compound	space group	theory	refractive index at 589 nm (across c)
rubidium potassium neptunium oxide (RbKNpO₄)	I4mm	ML-r²SCAN shifted to the HSE06 gap	1.9